Machine-learning estimates, not calculations

xenon (111) [Fm3̄m]/silver(III) oxide (010) [Fdd2] was studied in estimated r²SCAN+rVV10, where its work of separation equals 0.31 J/m².
KYS₂ (0001) [R3̄m]/Ag₃PSe₄ (010) [Pmn2₁] was studied in estimated r²SCAN+rVV10, where its work of separation equals 0.4 J/m².
Within estimated r²SCAN+rVV10, I41md NbP(101) on P63/mmc Mo2GaC(10-10) is found to have a work of separation of 2.46 J/m².
Within estimated r²SCAN+rVV10, gallium antimonide (100) [F4̄3m]/KPrS₂ (101̄4) [R3̄m] is found to have a work of separation of 0.62 J/m².
Within estimated r²SCAN+rVV10, Fm-3m LaS(100) on Fm-3m SnTe(100) (remark: this method failed a lab check: work of separation) is found to have a work of separation of 1.02 J/m².
Within estimated r²SCAN+rVV10, Co₂FeAl (110) [Fm3̄m]/silver aluminum sulfide (103) [I4̄2d] (remark: this method failed a lab check: work of separation) is found to have a work of separation of 1.76 J/m².
PtSb (101̄1) [P6₃/mmc]/Ti₄O₅ (100) [I4/m] was studied in estimated r²SCAN+rVV10, where its work of separation equals 2.91 J/m².
FeCo (110) [Pm3̄m]/hafnium (101̄1) [P6₃/mmc] was studied in estimated r²SCAN+rVV10, where its work of separation equals 4.53 J/m².
CuAu (001) [P4/mmm]/Ti₅Te₄ (110) [I4/m] was studied in estimated r²SCAN+rVV10, where its work of separation equals 1.55 J/m².
rhodium monotelluride (101̄0) [P6₃/mmc]/Pm (0001) [P6₃/mmc] was studied in estimated r²SCAN+rVV10, where its work of separation equals 2.55 J/m².
dimolybdenum boride (211) [I4/mcm]/Ba₃In₂O₆ (001) [I4/mmm] was studied in estimated r²SCAN+rVV10 (remark: this method failed a lab check: work of separation), where its work of separation equals 1.66 J/m².
Within estimated r²SCAN+rVV10, InGaAs₂ (001) [P4̄m2] [zincblende (100)]/barium stannate (100) [Pm3̄m] is found to have a work of separation of 1.46 J/m².
the ruthenium aluminide (110)–rutile-structured silica (110) interface was studied in estimated r²SCAN+rVV10 (remark: this method failed a lab check: a work of adhesion's change between two substrates), where its work of separation equals 0.99 J/m².
zirconium nitride (100) [Fm3̄m]/Ba₂OTe (001) [P4/nmm] was studied in estimated r²SCAN+rVV10 (remark: this method failed a lab check: work of separation), where its work of separation equals 0.6 J/m².
Within estimated r²SCAN+rVV10, P-6m2 ZrTe(11-20) on Fm-3m Au(111) is found to have a work of separation of 1.83 J/m².
Within estimated r²SCAN+rVV10, P42/mnm MoO2(001) on R-3m NaTlO2(10-14) (remark: this method failed a lab check: work of separation) is found to have a work of separation of 2.49 J/m².